Predictions of a model fitted to DFT for known or invented materials (not simulated directly).

[ML-DFT (r2SCAN)] CaMg3ZnGa3Pb4 in Pm, (21-1) surface: surface energy per unit area = 0.49 J/m^2
[ML-r2SCAN+rVV10] Bi-Pb-Te-W-O glass (cation ratio Bi:Pb:Te:W = 42:27:18:13) (remark: a learned potential made the glass): dens. = 7.67 g cm⁻³
[ML-r2SCAN+rVV10] bilayer MoCoTeO6 (remark: this method failed a lab check): ideal work of separation = 0.543 J/m^2
[ML-RPBE] FePdRuC(2 0 -1) in C2/m: O adsorption energy (RPBE) = 0.36 eV
[ML-DFT (r2SCAN)] BiNb3O9(1 0 -1) in P21/m: E_vac − E_VBM = 6.49 eV
[ML-HSE06 + spin-orbit coupling] InAs0.875Sb0.125/InP on AlAs0.25Sb0.75(001) (remark: this method failed a lab check): valence band lineup (InAs0.875Sb0.125 measured from InP) = 0.50 eV
[ML-r2SCAN+rVV10 with HSE06 band edges] I41/amd Mg2NF(001) on Fd-3m ZnFe2O4(100): valence band lineup (Mg2NF measured from ZnFe2O4) = 0.74 eV
[ML-HSE06 + spin-orbit coupling] AlGaSb (Al content 62.5%)/Zn0.4375Cd0.3125Mg0.25Se0.5625Te0.4375 heterojunction, strained to InSb (001) (remark: this method failed a lab check): conduction band lineup (Zn0.4375Cd0.3125Mg0.25Se0.5625Te0.4375 measured from Al0.625Ga0.375Sb) = -0.34 eV
[ML-hybrid DFT (HSE06)] BaAu3Ga2 in Pnma: estimated VBM–CBM gap = 0.00 eV
[ML-r2SCAN+U] iridium(III) sulfate (Ir2(SO4)3) in R-3, (0001) slab: surface energy per unit area = 0.92 J/m^2
[ML-DFT (r2SCAN)] Eu2H3Cl in P-3m1, (0001) surface: E_vac − E_VBM = 3.22 eV
[ML-DFT (r2SCAN)] Sr4Tc5O15 in R-3m, (10-11) surface: surface energy per unit area = 1.31 J/m^2